Estimated by a model fitted to DFT

With estimated r2SCAN+rVV10, we obtain for tetragonal WSi2 (110) on an orthorhombic Sr3As4 (010) substrate (remark: this method failed a lab check: work of separation) a work of separation of 1.5 J m⁻².

With estimated r2SCAN+rVV10, we obtain for cubic RbBr (100) on an antiperovskite K3AuO (100) substrate a work of separation of 0.3 J m⁻².

With estimated r2SCAN+rVV10, we obtain for tetragonal Nb3Si (100) on a cubic Sr3SnO (100) substrate a work of separation of 2.11 J m⁻².

With estimated r2SCAN+rVV10, we obtain for cubic LaZn (110) on a cubic YNiBi (110) substrate (remark: this method failed a lab check: work of separation) a work of separation of 1.95 J m⁻².

Calculations on Fd-3m HfW2(111) on Fm-3m HfO2(111) with estimated r2SCAN+rVV10 (remark: this method failed a lab check: work of separation) yield a work of separation of 2.09 J m⁻².

Calculations on hexagonal LaGa2 (0001) on an orthorhombic SiS2 (100) substrate with estimated r2SCAN+rVV10 (remark: this method failed a lab check: work of separation) yield a work of separation of 1.64 J m⁻².

Calculations on D022 NbGa3 (001) on a hexagonal Ta3AlC2 (0001) substrate with estimated r2SCAN+rVV10 yield a work of separation of 4.6 J m⁻².

With estimated r2SCAN+rVV10, we obtain for bcc Cr (110) on a rhombohedral MnTiO3 (10-14) substrate (remark: this method failed a lab check: work of separation) a work of separation of 2.06 J m⁻².

Calculations on MAX-phase Ti2GaN (0001) on a C15 ZrW2 (111) substrate with estimated r2SCAN+rVV10 yield a work of separation of 5.82 J m⁻².

Calculations on hexagonal Hf5Ge3 (0001) on a fcc Cu (110) substrate with estimated r2SCAN+rVV10 yield a work of separation of 3.71 J m⁻².

With estimated r2SCAN+rVV10, we obtain for Fm-3m LaTe(100) on Fm-3m NaI(100) (remark: this method failed a lab check: work of separation) a work of separation of 0.67 J m⁻².

With estimated r2SCAN+rVV10, we obtain for orthorhombic ScSi (010) on a bcc Li (100) substrate a work of separation of 1.3 J m⁻².